Output of a DFT surrogate for known or invented materials (not calculations).

With ML-r2SCAN+rVV10, we obtain for R-3m PdCoO2(01-15) on R-3m Bi2Te3(0001) (remark: this method failed a lab check) a work of separation of 1.22 J/m².

Calculations on cubic TiN(100) grown on tetragonal SrTiN₂(001) with ML-r2SCAN+rVV10 (remark: this method failed a lab check) yield a work of separation of 0.91 J/m².

With ML-r2SCAN+rVV10, we obtain for orthorhombic perovskite BaTiO₃(100) grown on polar orthorhombic ZrO₂(110), lattice match 2 (remark: this method failed a lab check) a work of separation of 2.19 J/m².

Calculations on hexagonal Sr(101̄0) grown on cubic MgS(100) with ML-r2SCAN+rVV10 (remark: this method failed a lab check) yield a work of separation of 0.49 J/m².

Calculations on β-Co(111) grown on cubic K₂O(111) with ML-r2SCAN+rVV10 (remark: this method failed a lab check) yield a work of separation of 0.56 J/m².

With ML-r2SCAN+rVV10, we obtain for cubic LaSe(100) grown on tetragonal ZnSnP₂(110) (remark: this method failed a lab check) a work of separation of 1.43 J/m².

Calculations on Pnnm CaBr2(100) on F-43m InP(111)A, fit 2 with ML-r2SCAN+rVV10 (remark: this method failed a lab check) yield a work of separation of 0.64 J/m².

With ML-r2SCAN+rVV10, we obtain for Pnma GeSe(001) on P212121 BaSiO3(001) (remark: this method failed a lab check) a work of separation of 0.47 J/m².

Calculations on cubic Nb₃Al₂C(100) grown on wurtzite-stannite Cu₂HgSiS₄(110) with ML-r2SCAN+rVV10 (remark: this method failed a lab check) yield a work of separation of 2.09 J/m².

Calculations on orthorhombic MoO₃(100) grown on tetragonal WSi₂(001) with ML-r2SCAN+rVV10 (remark: this method failed a lab check) yield a work of separation of 1.70 J/m².

Calculations on trigonal PtSe₂(0001) grown on orthorhombic CaBr₂(010) with ML-r2SCAN+rVV10 (remark: this method failed a lab check) yield a work of separation of 0.16 J/m².

With ML-r2SCAN+rVV10, we obtain for Cu3Au-type NbIr₃(100) grown on tetragonal Mo₅Ge₃(100) (remark: this method failed a lab check) a work of separation of 4.32 J/m².